Estimates, from a fitted model

# ML-estimated hardness H [GPa]; ML-estimated total thermal conductivity [W m⁻¹ K⁻¹]; ML-estimated energy of formation [eV/atom]; ML-estimated characteristic Debye temperature [K]
Cd3Ag2P10: 4.22, 1.79, -0.15, 297
Ce2Li2Mg [P4/mbm, #127]: 0.97, 11.7, -0.04, 205
SnBMo [Cmcm]: 8.2, 20.2, -0.22, 411
VCrC2: 21.8, 21.7, -0.30, 806
Fe6Te7: 1.63, 3.84, -0.14, 194
Ca3In3N5: 7.0, 7.3, -0.62, 412
BaHBrO: 1.13, 1.64, -2.3, 184
Sb7Ge: 1.23, 9.6, -0.01, 200